formula & space group & system & functional & remark & result \\
\hline
body-centered cubic gallium & No. 229 & isolated Ti solute atom & ML-DFT-r2SCAN & - & impurity solution energy relative to its pure element -1.10 eV \\
Mg$_2$ZrCu & No. 99 & - & ML-DFT-r2SCAN & - & formation enthalpy -0.04 eV per atom \\
La3ScS6 & P21/m & - & ML-r2SCAN+rVV10 & - & m$_e$* 0.90 m_e \\
junction between KNbO$_3$ and SrSn$_{0.5}$Ti$_{0.5}$O$_3$, coherently strained to (001)-oriented LaScO$_3$ & - & - & an ML model of a dielectric-dependent hybrid + spin-orbit coupling & this method failed a lab check & conduction band offset (SrSn$_{0.5}$Ti$_{0.5}$O$_3$ relative to KNbO$_3$) 1.77 eV \\
MoSiP3O11 & P21 & - & ML-r2SCAN+U & - & hole effective mass 18.5 m_e \\
melt-quenched amorphous Fe–Nb–Ta (59 at.% Fe, 22 at.% Nb and 19 at.% Ta) & - & - & ML-DFT-r2SCAN & a learned potential made the glass; the modulus is about 15% above a fully relaxed glass's & Young's modulus 137 GPa \\
AgF (silver fluoride) & No. 225 & (100) surface plane, from the bulk band edges & ML-DFT-r2SCAN & - & E$_{vac}$ − E$_{VBM}$ 5.84 eV \\
Sr$_6$Fe$_5$Si$_6$P$_{12}$ & No. 19 & (102) surface plane, from the bulk band edges & ML-DFT-HSE06 & - & E$_{vac}$ − E$_{VBM}$ 4.34 eV \\
Ba$_2$TiO$_4$ (barium orthotitanate) & No. 138 & (001) surface plane, from the bulk band edges & ML-DFT-r2SCAN & - & E$_{vac}$ − E$_{VBM}$ 3.31 eV \\
C16H14N2O3S & P-1 & - & ML-DFT-HSE06 & - & predicted band-gap energy 3.34 eV \\
ZrSc$_4$TaN$_8$ & No. 3 & neutral point defect V$_\text{N}$, N-rich limit & ML-DFT-r2SCAN & - & formation energy -0.71 eV \\
Tl$_3$InSn$_3$O$_{12}$ & No. 2 & - & ML-DFT-HSE06 & - & high-frequency relative permittivity 4.83 \\
Li$_2$GeS$_3$ (lithium metathiogermanate) & No. 9 & - & ML-DFT-r2SCAN & - & clamped-ion permittivity ε$_∞$ computed with the r2SCAN functional 4.40 \\
In0.25Al0.75As0.3125P0.6875/GaAs on GaAs(110) & - & - & ML-HSE06 + spin-orbit coupling & this method failed a lab check & conduction band offset (GaAs relative to In$_{0.25}$Al$_{0.75}$As$_{0.3125}$P$_{0.6875}$) -0.05 eV \\
Ag$_2$BeSnTe$_4$ & No. 82 & point defect V$_\text{Sn}$ & ML-r2SCAN+rVV10 with HSE06 band edges & further charges may be stable & charge-state transition level (0/−) referenced to the VBM 0.69 eV \\
glassy Ge–As–Se (36 at.% Ge, 20 at.% As and 44 at.% Se) & - & - & ML-r2SCAN+D3 & a learned potential made the glass & per-atom formation energy -0.08 eV per atom \\